Compound  Theory  Contact potential Vc [eV]
IrO₂(100) on top of Zr₅Ge₃(101̄0)  ML-r²SCAN+rVV10  2.6
Li(100) on top of NbAu₂(112̄0), lattice match 3  ML-r²SCAN+rVV10  -2.1
YMg(110) on top of Nb₅N₆(0001), lattice match 4  ML-r²SCAN+rVV10  0.0
Sn(100) on top of Al(100)  ML-r²SCAN+rVV10  -0.3
C2/m Sr2Ru3O10(110) on P63/mmc Ti(0001)  ML-r²SCAN+rVV10  0.7
P6/mmm Nd10Ge8O3(10-10) on P-3m1 Sb2Te(0001)  ML-r²SCAN+rVV10  -1.3
Li(100) on top of Pd(111), lattice match 4  ML-r²SCAN+rVV10  -2.3
Im-3m Mo(100) on P63/mmc PtSn(10-10)  ML-r²SCAN+rVV10  -0.5
Ru(0001) on top of CoAl(110)  ML-r²SCAN+rVV10  0.1
AlTi₄N₃(0001) on top of BaNb₄O₆(100), lattice match 4  ML-r²SCAN+rVV10  1.5
Cr(110) on top of Ni₂Si(001)  ML-r²SCAN+rVV10  0.1
LaPt₂(100) on top of In(101)  ML-r²SCAN+rVV10  -0.2
I41/amd Sn(100) on P4/nmm TaMoN(001)  ML-r²SCAN+rVV10  1.5
Mg(101̄0) on top of Ti₅Se₄(110)  ML-r²SCAN+rVV10  0.1
Pd₃S(001) on top of Mo₂GaC(0001)  ML-r²SCAN+rVV10  0.1
PtSi(011) on top of Ag₃Sn(100)  ML-r²SCAN+rVV10  0.5
BaNbO₃(100) on top of CuAl₂(110)  ML-r²SCAN+rVV10  -2.0
P63/mmc Nb2GaC(0001) on Fm-3m CoSi2(111)  ML-r²SCAN+rVV10  -0.4
TaSi₂(101̄0) on top of Pd₅B₂(100)  ML-r²SCAN+rVV10  -0.7
DyH₂(111) on top of RuB₂(100)  ML-r²SCAN+rVV10  -2.2
Cmcm ZrSi(010) on Fm-3m ThN(100)  ML-r²SCAN+rVV10  2.2
FeRh(100) on top of bcc W(100), lattice match 2  ML-r²SCAN+rVV10  -0.2
Mo₅Si₃(110) on top of CoSi(100)  ML-r²SCAN+rVV10  -0.1
TbMg(100) on top of Co₂Si(001)  ML-r²SCAN+rVV10  -1.9
TiTc(100) on top of TaC(100)  ML-r²SCAN+rVV10  0.6
ThGe(100) on top of PaN(110)  ML-r²SCAN+rVV10  1.0
PrCd(110) on top of Pd₂Si(101̄0)  ML-r²SCAN+rVV10  -1.3
Ni₃S₂(101̄1) on top of hexagonal NbN(101̄1), lattice match 2  ML-r²SCAN+rVV10  1.1
P6/mmm ScB2(10-11) on P-6m2 LiPd(0001)  ML-r²SCAN+rVV10  -1.3
TiTe₂(0001) on top of FeNi₃(110)  ML-r²SCAN+rVV10  0.6
ScPd₃(110) on top of Sr₃SnO(111)  ML-r²SCAN+rVV10  1.2
PdSi(101) on top of TmTl(110)  ML-r²SCAN+rVV10  1.0